Surrogate-model predictions

crystal  space group  case  functional  remark  result
HfZrO4  Pc  Ca on Zr's site next to a vacancy of Zr, an ordered alloy  ML-estimated HSE06  -  pair binding energy at total charge -4 0.11 eV
SiC  -  In(C) diffusing via V(C) in charge state -1, 4H  ML-HSE06  -  migration barrier 5.34 eV
ZnO  P63mc  vacancy-mediated Sr diffusion, wurtzite, on Zn's site, paired with a vacancy of Zn, charge -2  ML-predicted HSE06  -  diffusion barrier 1.49 eV
rutile SnO2  -  Na on Sn's site next to interstitial Fe  surrogate HSE06  shallow levels aren't counted  position of the +1/0 level above the VBM 1.26 eV
quartz (SiO2)  P3221  nearest-neighbour configuration of Ga at a site normally held by Si and one Ga atom in place of a host O atom  ML-estimated HSE06  -  association energy for Ga_O(+3) + Ga_Si(+1) → Ga_O–Ga_Si(+4) 4.54 eV
β-Ga2O3  -  Hf-on-Ga substitution and the Ni-on-Ga substitution on neighbouring sites  ML-HSE06  -  binding energy in the neutral charge state 3.1 eV
rhombohedral perovskite LaAlO3  -  Sr at a site normally held by La immediately neighbouring substitutional W on the Al site  ML-HSE06  -  pair binding energy (Sr_La(-1) + W_Al(+1) → Sr_La–W_Al(0)) 0.22 eV
diamond-cubic Ge  Fd-3m  one B atom in place of a host Ge atom paired with substitutional Ru on the Ge site at nearest-neighbour distance  ML-HSE06  -  binding energy (positive if they attract) (B_Ge(-1) + Ru_Ge(+2) → B_Ge–Ru_Ge(+1)) 0.45 eV
monoclinic HfO2  P21/c  Al atom occupying a Hf site paired with K replacing a Hf atom  estimated HSE06  -  binding energy for E_F pinned at mid-gap 0.35 eV
ceria (CeO2)  Fm-3m  Fe on Ce's site next to Mg on Ce's site  ML-HSE06  -  binding energy (attraction positive) for Fe_Ce(+1) + Mg_Ce(+1) → Fe_Ce–Mg_Ce(+2) 0.52 eV
α-Al2O3  R-3c  Ge on Al's site next to interstitial Cu  surrogate HSE06  shallow levels aren't counted  transition level below conduction band (+4/+3) 7.86 eV
zinc-blende InP  F-43m  P_In-Y_In pair  surrogate HSE06  -  energy lowering upon pairing, P_In(+1) + Y_In(0) → P_In–Y_In(+1) 0.18 eV
zinc-blende GaAs  -  complex of Ge in place of one Ga atom and O on the As site  ML-predicted HSE06  -  binding energy when E_F lies at the valence band's top -0.28 eV
c-Si  -  complex of an extra, interstitial chromium atom and a nitrogen interstitial  ML-predicted HSE06  -  complex binding energy for total charge +1 1.46 eV
h-BN  -  empty B lattice site directly beside a single Sb atom replacing B  ML-HSE06  -  stabilization energy of the pair in Sb_B(+2) + v_B(0) → Sb_B–v_B(+2) 2.94 eV
SiGe  F-43m  La(i)^+3, ordered zinc-blende  surrogate r2SCAN  -  migration energy 1.75 eV